| Compound | Space group | Theory | Bulk modulus K [GPa] |
|---|---|---|---|
| α-Sr2GeN2 | - | ML-r²SCAN | 69 |
| Co4Te5Ir5 | No. 25 | ML-r²SCAN+rVV10 | 98 |
| TiMnSr2O5 | No. 46 | ML-r²SCAN | 122 |
| Cr2Fe3O2N | No. 55 | ML-r²SCAN | 159 |
| Al2CdGeP4 | No. 121 | ML-r²SCAN+rVV10 | 85 |
| Bi2Ni3Se2 | No. 8 | ML-r²SCAN+rVV10 | 66 |
| Y3LaO6 | R3 | ML-r²SCAN+rVV10 | 145 |
| CaCr4P4O16 | No. 1 | ML-r²SCAN+U | 86 |